Rough figures, taken from calculations and perturbed at random.

The conduction band offset of CaSe with respect to PbSe for CaSe (100) on PbSe (100), according to approximate r²SCAN+rVV10 with HSE06 band edges, is about 1.35 eV.
For a vacancy of Se next to a vacancy of Se in 2H-WSe2 (P63/mmc), the lowest energy found at a separation of 4.68 Å relative to the nearest-neighbor pair (charge state 0) expected from approximate r²SCAN is 0.70 eV.
Turning to a film of Ag3Ru on a-ZrO2 (remark: a learned potential made the glass), the approximate r²SCAN work of separation W_sep without relaxation amounts to about 0.44 J m-2.
Going by approximate r²SCAN, the upper-bound migration barrier for 3D percolation for interstitial lanthanum diffusion in orthorhombic yttrium fluoride (q=+3) (remark: In r2SCAN a form with the displaced host atom further from the guest, or the host further rearranged, lies up to 0.4 eV below the lowest compact form) should be about 2.16 eV.
This section concerns interstitial titanium diffusion in magnesium oxide (MgO) (q=+2, unpaired electrons: 2) (remark: In r2SCAN a form with the displaced host atom further from the guest, or the host further rearranged, lies up to 0.2 eV below the lowest compact form), whose E_mig for 3D diffusion in approximate HSE is 1.35 eV.
Note that the approximate HSE E_bind for E_F = E_v + E_g/2 (energy cost of separating the pair) for the (Ta_Sn–N_O) defect complex in rutile tin dioxide is about -0.07 eV.
Approximate HSE puts the relative energy of an interstitial in the bulk of In0.25Ga0.75N (main interface site as zero) for In0.25Ga0.75N on GaN(0001) with Cu incorporated interstitially at the interface (2.85×10¹⁴ cm⁻²) at about -0.05 eV.
Note that the approximate HSE E_bind for neutral defects (energy cost of separating the pair) for Al on Ga's site next to interstitial Ga in β-Ga2O3 (C2/m) is -0.28 eV.
The value we adopt for the approximate PBE0 E_bind for Y_Ca^+1 + V_F^0 → (Y_Ca-V_F)^+1 (energy cost of separating the pair) of the (V_F–Y_Ca) defect complex in alpha-calcium fluoride is -0.07 eV.
Next is the (N_O–Mg_Al) defect complex in alpha-alumina, where approximate PBE0 puts the (+2/+1) defect level above the top of the valence band at 1.99 eV.
Approximate r²SCAN | interstitial boron diffusion in polar orthorhombic hafnium oxide (q=-1) | upper-bound migration barrier for 3D percolation | about 2.47 eV
In the case of the (Si_N–B_Si) defect complex in beta-silicon nitride (remark: B_Si–Si_N can rearrange into a lower defect), the E_bind for B_Si^0 + Si_N^+2 → (B_Si-Si_N)^+2 (energy cost of separating the pair) from approximate HSE is about 4.19 eV.
Question: For a solid solution of mercury in ruthenium at a temperature of 600 K, what is the free energy change per solute atom on segregation from the bulk to grain boundaries in approximate r²SCAN? Answer: -1.4 eV.
For a system consisting of the (Ge_Zr–Al_Zr) defect complex in m-zirconia, the approximate r²SCAN metastable (-1/-2) defect level above the top of the valence band is about 2.91 eV.
We report the approximate r²SCAN upper-bound migration barrier for 3D percolation for interstitial zirconium diffusion in monoclinic hafnium oxide (q=+4) as 2.41 eV.
